Output of a DFT surrogate for known or invented materials.

[ML-r²SCAN+rVV10] melt-quenched amorphous silicon aluminum hafnium oxynitride (Si0.48Al0.35Hf0.17O0.73N0.73) (remark: a learned potential made the glass): material density = 4.34 g/cm3
[ML-r²SCAN+rVV10] melt-quenched amorphous aluminum lanthanum oxynitride (Al0.86La0.14O1.245N0.17) (remark: a learned potential made the glass): material density = 3.75 g/cm3
[ML-DFT-r2SCAN] amorphous Co58B34Lu8 (remark: a learned potential made the glass): material density = 8.65 g/cm3
[ML-r²SCAN+rVV10] melt-quenched amorphous La0.66Sc0.31B0.03Ox (remark: a learned potential made the glass): material density = 5.61 g/cm3
[ML-r²SCAN+rVV10] amorphous Si85Al15 oxynitride with 6% N (remark: a learned potential made the glass): material density = 2.34 g/cm3
[ML-r²SCAN+rVV10] melt-quenched amorphous La0.71W0.16Si0.13O1.81 (remark: a learned potential made the glass): material density = 6.08 g/cm3
[ML-r²SCAN+rVV10] melt-quenched amorphous Ti0.38Si0.38La0.24O1.88 (remark: a learned potential made the glass): material density = 4.02 g/cm3
[ML-r²SCAN+rVV10] melt-quenched amorphous Te0.29Se0.28Sb0.22S0.21 (remark: a learned potential made the glass): material density = 4.95 g/cm3
[ML-r²SCAN+rVV10] amorphous Zr51N49 oxide (remark: a learned potential made the glass): material density = 4.50 g/cm3
[ML-r²SCAN+rVV10] amorphous Si49B41Nb10 oxide (remark: a learned potential made the glass): material density = 2.32 g/cm3
[ML-r²SCAN+rVV10] melt-quenched amorphous Te0.69Ge0.24Si0.07 (remark: a learned potential made the glass): material density = 5.18 g/cm3
[ML-r²SCAN+rVV10] amorphous Bi42Se24Te34 (remark: a learned potential made the glass): material density = 6.67 g/cm3